ML estimates for known or invented materials

[ML-r2SCAN+rVV10] As2P4Pd3S12 in P2/m, (203) surface: surface energy = 0.2 J/m²
[ML-r²SCAN] Cr2Ru2N in No. 166, (11-26) surface: surface energy = 2.5 J/m²
[ML-r²SCAN] LiSbPd2S2 in No. 119, (111) surface: surface energy = 0.5 J/m²
[ML-r²SCAN] BaSr2Mg3Cr6O24 in No. 62, (010) surface: surface energy = 0.5 J/m²
[ML-r2SCAN+rVV10] ordered BeTe0.25Se0.75 in No. 160, (10-11) surface: surface energy = 0.8 J/m²
[ML-GGA-PBEsol] SrMgZnGaP3 in No. 12, (20-1) surface: surface energy = 0.6 J/m²
[ML-r2SCAN+rVV10] TePbSe7 in No. 1, (1-10) surface: surface energy = 0.2 J/m²
[ML-r2SCAN+rVV10] C20H16 in No. 2, (001) surface: surface energy = 0.1 J/m²
[ML-r²SCAN] NiSe3S6 in No. 148, (0001) surface: surface energy = 0.1 J/m²
[ML-r²SCAN] CaIr2Mo in No. 63, (131) surface: surface energy = 1.7 J/m²
[ML-r²SCAN] La3Sm5SO15 in Cc, (33-1) surface: surface energy = 1.0 J/m²
[ML-r²SCAN] SiCu6Ga6 in No. 6, (111) surface: surface energy = 0.9 J/m²
[ML-r²SCAN] CuCrRhS4 in No. 74, (001) surface: surface energy = 0.8 J/m²
[ML-r²SCAN] Ru4W3I2Br2O15 in No. 123, (111) surface: surface energy = 0.5 J/m²
[ML-r²SCAN] NbTe4 in No. 124, (100) surface: surface energy = 0.2 J/m²
[ML-GGA-PBEsol] Fe2FC in No. 194, (10-11) surface: surface energy = 1.2 J/m²
[ML-r²SCAN] ScHf2ZrN5 in Cmcm, (001) surface: surface energy = 1.7 J/m²
[ML-r²SCAN] Y2ScGa9 in No. 123, (001) surface: surface energy = 1.0 J/m²
[ML-r²SCAN] Sc6Ir5In in No. 102, (110) surface: surface energy = 1.7 J/m²
[ML-r²SCAN] Ti4Pd5Zn in No. 123, (001) surface: surface energy = 1.6 J/m²
[ML-optB86b-vdW] Hf7Sc4Te21Se3 in No. 11, (10-2) surface: surface energy = 0.2 J/m²
[ML-r²SCAN] Li6Al3In4N9 in No. 69, (111) surface: surface energy = 1.1 J/m²
[ML-r²SCAN] Th3BN3 in No. 176, (10-12) surface: surface energy = 1.3 J/m²
[ML-r²SCAN] Sc5Re8Si12 in No. 38, (111) surface: surface energy = 2.1 J/m²